formula & functional & remark & result \\
\hline
a-(Ga2O3)0.75(Y2O3)0.25 & ML-DFT (r2SCAN) & a learned potential made the glass & estimated Eg (with band tails) 3.46 eV \\
amorphous Sc41Al36Ta13Si10 oxide & ML-hybrid DFT (HSE06) & a learned potential made the glass & estimated Eg (with band tails) 5.23 eV \\
a-Si0.88Ta0.07Al0.05O1.412N0.398 & ML-DFT (r2SCAN) & a learned potential made the glass & estimated Eg (with band tails) 2.88 eV \\
a-Ge27As8Se65 & ML-r2SCAN+D3 & a learned potential made the glass & estimated band gap Eg excluding band-tail states 1.71 eV \\
a-Ge40Sb23Te20Se17 & ML-r2SCAN+D3 & a learned potential made the glass & estimated band gap Eg excluding band-tail states 1.04 eV \\
amorphous Ge18Te58S24 & ML-r2SCAN+D3 & a learned potential made the glass & estimated band gap Eg excluding band-tail states 1.16 eV \\
a-Si0.57Sr0.27Ti0.16O0.92N0.54 & ML-DFT (r2SCAN) & a learned potential made the glass & estimated Eg (with band tails) 2.29 eV \\
amorphous Al41Ta30As29 oxide & ML-DFT (r2SCAN) & a learned potential made the glass & estimated Eg (with band tails) 3.67 eV \\
a-Ta0.43Ge0.41La0.16O1.661N0.316 & ML-DFT (r2SCAN) & a learned potential made the glass & estimated Eg (with band tails) 3.08 eV \\
a-Si0.44Ta0.33La0.23O1.025N0.683 & ML-DFT (r2SCAN) & a learned potential made the glass & estimated Eg (with band tails) 2.72 eV \\
a-Si16As6Se78 & ML-hybrid DFT (HSE06) & a learned potential made the glass & estimated band gap Eg excluding band-tail states 2.49 eV \\
amorphous Al73Sb22Ta5 oxide & ML-hybrid DFT (HSE06) & a learned potential made the glass & estimated Eg (with band tails) 4.53 eV \\
amorphous Al52Sb25Sc23 oxide & ML-hybrid DFT (HSE06) & a learned potential made the glass & estimated Eg (with band tails) 4.57 eV \\
amorphous Ti52Si36Ta12 oxide & ML-hybrid DFT (HSE06) & a learned potential made the glass & estimated Eg (with band tails) 4.30 eV \\
amorphous 32.6Al2O3·48.5MgO·18.9Ta2O5 & ML-hybrid DFT (HSE06) & a learned potential made the glass & estimated Eg (with band tails) 5.11 eV \\
amorphous Ge19Sb11Se70 & ML-r2SCAN+D3 & a learned potential made the glass & estimated band gap Eg excluding band-tail states 1.67 eV \\
a-Al0.49Si0.46Y0.05O1.216N0.343 & ML-hybrid DFT (HSE06) & a learned potential made the glass & estimated Eg (with band tails) 4.56 eV \\
a-Si44Se56 & ML-hybrid DFT (HSE06) & a learned potential made the glass & estimated band gap Eg excluding band-tail states 2.64 eV \\
a-Ga24Sb6Te58Se12 & ML-r2SCAN+D3 & a learned potential made the glass & estimated band gap Eg excluding band-tail states 1.09 eV \\
amorphous Sr54Si38Al8 oxide & ML-hybrid DFT (HSE06) & a learned potential made the glass & estimated Eg (with band tails) 5.13 eV \\
amorphous Ge92La8 oxynitride with 14% N & ML-DFT (r2SCAN) & a learned potential made the glass & estimated Eg (with band tails) 2.90 eV \\
a-Ge22Sb28S50 & ML-r2SCAN+D3 & a learned potential made the glass & estimated band gap Eg excluding band-tail states 1.56 eV \\
a-Ga21Al14Sb20Se14S31 & ML-r2SCAN+D3 & a learned potential made the glass & estimated band gap Eg excluding band-tail states 1.70 eV \\
amorphous Sc52Te48 oxide & ML-DFT (r2SCAN) & a learned potential made the glass & estimated Eg (with band tails) 2.84 eV \\